ML estimates for known or invented materials (not calculations)

Task: estimate the ML-HSE06 result for NiHg₇H₃₂O₈F₃₂ (C2).
Answer: estimated band gap E_g 3.7 eV

Q: What does ML-HSE06 give for Rb₈Li₂Hf₃Se₁₁ (Pc)?
A: The estimated band gap E_g is 3.2 eV.